According to ML-r²SCAN+rVV10 with HSE06 band edges, Fe (110) on LaGaO3 (010) has a Schottky barrier height for electrons of 2.42 eV. At the ML-r²SCAN+rVV10 with HSE06 band edges level, Ir(111) on Sr2TiO4(001) (K2NiF4 structure) shows a Schottky barrier height for electrons of 1.28 eV. At the ML-r²SCAN+rVV10 with HSE06 band edges level, Sb (0001) on tetragonal zirconia-structured ZrO2 (101) shows a Schottky barrier height for electrons of 1.91 eV. According to ML-r²SCAN+rVV10 with HSE06 band edges, Cu3Au (111) on AlF3 (10−10) has a Schottky barrier height for electrons of 2.61 eV. According to ML-r²SCAN+rVV10 with HSE06 band edges, Tl(0001) on SnO2(100) (rutile structure) has a Schottky barrier height for electrons of -0.70 eV. At the ML-r²SCAN+rVV10 with HSE06 band edges level, TiN (001) on YF3 (010) shows a Schottky barrier height for electrons of 2.26 eV. At the ML-r²SCAN+rVV10 with HSE06 band edges level, Ni (111) on CuAlO2 (01−12) shows a Schottky barrier height for electrons of 1.84 eV. According to ML-r²SCAN+rVV10 with HSE06 band edges, Re(0001) on Si2N2O(010) (sinoite structure) has a Schottky barrier height for electrons of 4.10 eV.